Learned estimates of DFT results for known or invented materials (not simulated directly).

When a (11-1)-oriented surface of monoclinic Co2Fe11Sc5 (space group C2/m, no. 12) is calculated with ML-DFT-r2SCAN, the work function Φ is 3.45 eV.

When the (111) surface of Al3HfN4 (space group Pm-3m) is calculated with ML-DFT-r2SCAN, the work function Φ is 3.52 eV.

When a (010)-oriented surface of orthorhombic CrTi5ScN5 (space group Pnma, no. 62) is calculated with ML-DFT-r2SCAN, the work function Φ is 3.06 eV.

When a (20-1)-oriented surface of monoclinic Ru2Ge (space group C2/m, no. 12) is calculated with ML-DFT-r2SCAN, the work function Φ is 4.81 eV.